* SnGeSi2 [I-42d]: ML-HSE estimated bandgap energy 1.00 eV
* MgSrBa<sub>2</sub>N(211) surface [Pm-3m, no. 221]: ML-GGA-PBEsol vacuum work function 2.30 eV
* CdCu<sub>2</sub>SiS<sub>4</sub> [Pmn2<sub>1</sub>, no. 31], Li substituting for Cd: ML-HSE (remark: further charges may be stable) (0/1−) charge transition level above the VBM 0.09 eV
* InSc<sub>2</sub>S<sub>4</sub> [C2/m, no. 12], S interstitial migration, path: the easiest: ML-HSE06 on a learned potential's paths migration energy ΔE<sub>m</sub> 0.88 eV
* Rh<sub>3</sub>Co<sub>2</sub>Ti<sub>2</sub>Zr<sub>4</sub>Ca [Cmmm, no. 65]: ML-r²SCAN shear modulus 52 GPa
* glassy Si<sub>20</sub>Ta<sub>9.9</sub>Y<sub>3</sub>O<sub>63.1</sub>N<sub>4</sub>: ML-HSE (remark: a learned potential made the glass) estimated band gap including tail states 4.44 eV
* Cu<sub>2</sub>SiO<sub>3</sub> [I4/mmm, no. 139], interstitial Si: ML-r2SCAN with HSE06 band edges (remark: further charges may be stable) (1+/0) charge transition level above the VBM 1.59 eV
* Sn<sub>4</sub>InLa<sub>3</sub> [Fmm2, no. 42]: ML-r²SCAN shear modulus 32.7 GPa
* Fm-3m NiSi2(110) on I-42m Ag2ZnSnS4(001): ML-r2SCAN+rVV10 with HSE06 band edges (remark: this method failed a lab check) Schottky barrier Φ<sub>n</sub> 0.66 eV
* MgZnTe2 [R3m], (11-20) surface: ML-r2SCAN+rVV10 ionization energy 5.72 eV
* Hf<sub>4</sub>Lu<sub>2</sub>BaS<sub>12</sub> [P1, no. 1], at 300 K: ML-r²SCAN phonon thermal conductivity of the isotopically pure crystal 1.80 W/mK
* amorphous Al44Sc41As9La6 oxide: ML-r²SCAN (remark: a learned potential made the glass) formation energy -3.28 eV per atom
* AlGa<sub>2</sub>Mg<sub>4</sub> [P-1, no. 2]: ML-r²SCAN estimated bandgap energy 0.00 eV
* Ni(001) on Ga2O3(11−20) (corundum structure): ML-r2SCAN+rVV10 (remark: this method failed a lab check) ideal work of separation 2.01 J/m^2
* bilayer Cr: ML-r2SCAN+rVV10 (remark: this method failed a lab check) W<sub>sep</sub> 0.403 J/m^2
* amorphous Y48Na52 at 2.391 g/cm³: ML-r2SCAN+rVV10 (remark: a learned potential made the glass) formation energy 0.20 eV per atom
* SrZr0.75Sn0.25O3/BiScO3 on SrHfO3(001): an ML model of a dielectric-dependent hybrid + SOC (remark: this method failed a lab check) valence band step from the second layer to the first layer -1.33 eV
* tetragonal PrSF(001) on top of hexagonal MgO(11-20): ML-r2SCAN+rVV10 with HSE06 band edges (remark: 4f levels left out) valence band step from the substrate to the film 1.14 eV
* BaRb<sub>2</sub>O<sub>2</sub> [Pmm2, no. 25]: ML-DD-RSH-CAM with spin-orbit coupling estimated bandgap energy 4.21 eV
* ThCaSr<sub>9</sub>P<sub>8</sub> [Immm, no. 71]: ML-r2SCAN+rVV10 shear modulus 28.5 GPa
* Dy2NBr3 [Pbcn], (110) surface: ML-r2SCAN+rVV10 (remark: 4f levels left out) ionization energy 6.60 eV
* Ba in contact with ZnO(0001): ML-r²SCAN interfacial energy γ -2.91 J/m^2
* monoclinic Lu<sub>2</sub>SiO<sub>5</sub>(11-1) with a cubic Ge(100) overlayer: ML-r2SCAN+rVV10 (remark: this method failed a lab check) ideal work of separation 1.02 J/m^2
* Ta(110) deposited on fluorite-structured CdF<sub>2</sub>(111): ML-r2SCAN+rVV10 with HSE06 band edges Schottky barrier Φ<sub>n</sub> 0.19 eV